Surrogate-model predictions

## Na₂Se(110)/CsPbF₃(110) interface
estimated r2SCAN+rVV10 results
work of separation: 0.59 J/m²

## ZrSi₂(001) (C49 structure) with an Au(001) overlayer
estimated r2SCAN+rVV10 results
remark: this method has passed no lab check, and failed one on pairs that react
work of separation: 2.68 J/m²